Surrogate-model predictions for materials that may not exist (not calculations).

ML-DFT-r2SCAN run on O9Rb4Re2 (C2/c, no. 15) finished: ε(0) = 7
ML-DFT-r2SCAN run on Ag2MoBrCl7 (C2221), (132) surface finished: ionization energy = 6.8 eV
ML-r2SCAN with HSE06 band edges run on rubidium monouranate (Rb2UO4) (I4/mmm, no. 139), vacancy on the Rb sublattice (V_{Rb}) (remark: further charges may be stable) finished: (-/0) acceptor level above the valence band = 0.8 eV
ML-r2SCAN+rVV10 with HSE06 band edges run on 1L-SnSe/Pb (100) interface (remark: this method failed a lab check) finished: φ_Bn = 0.6 eV